{"formula": "body-centered cubic tungsten", "case": "Se as a dilute alloying solute", "xc": "ML-r²SCAN", "dissolution energy from the elemental solute [eV]": 3.00}
{"formula": "Hf", "sg": "P6/mmm", "case": "dilute Pd solute", "xc": "ML-r²SCAN", "dissolution energy from the elemental solute [eV]": -0.34}
{"formula": "cubic V (vanadium)", "sg": "Im-3m, #229", "case": "Ru as a dilute alloying solute", "xc": "ML-r²SCAN", "dissolution energy from the elemental solute [eV]": -1.29}
{"formula": "cubic Rh (rhodium)", "sg": "Fm-3m, #225", "case": "W as a dilute alloying solute", "xc": "ML-r²SCAN", "dissolution energy from the elemental solute [eV]": -1.14}
{"formula": "face-centered cubic platinum", "case": "Se as a dilute alloying solute", "xc": "ML-r²SCAN", "dissolution energy from the elemental solute [eV]": 1.38}
{"formula": "cubic Sc (scandium)", "sg": "Im-3m, #229", "case": "Hf as a dilute alloying solute", "xc": "ML-r²SCAN", "dissolution energy from the elemental solute [eV]": 0.46}
{"formula": "cubic In (indium)", "sg": "Fm-3m, #225", "case": "Ag as a dilute alloying solute", "xc": "ML-r²SCAN", "dissolution energy from the elemental solute [eV]": 0.23}
{"formula": "Al", "sg": "Fm-3m", "case": "dilute Ta solute", "xc": "ML-r²SCAN", "dissolution energy from the elemental solute [eV]": -0.74}
{"formula": "cubic Ca (calcium)", "sg": "Fm-3m, #225", "case": "Mg as a dilute alloying solute", "xc": "ML-r²SCAN", "dissolution energy from the elemental solute [eV]": 0.26}
{"formula": "cubic Cr (chromium)", "sg": "Im-3m, #229", "case": "Mg as a dilute alloying solute", "xc": "ML-r²SCAN", "dissolution energy from the elemental solute [eV]": 1.29}
{"formula": "fcc palladium", "case": "In as a dilute alloying solute", "xc": "ML-r²SCAN", "dissolution energy from the elemental solute [eV]": -2.00}
{"formula": "hexagonal Ti (titanium)", "sg": "P63/mmc, #194", "case": "Ta as a dilute alloying solute", "xc": "ML-r²SCAN", "dissolution energy from the elemental solute [eV]": 0.33}
{"formula": "hexagonal Mn (manganese)", "sg": "P63/mmc, #194", "case": "Se as a dilute alloying solute", "xc": "ML-r²SCAN", "dissolution energy from the elemental solute [eV]": 0.01}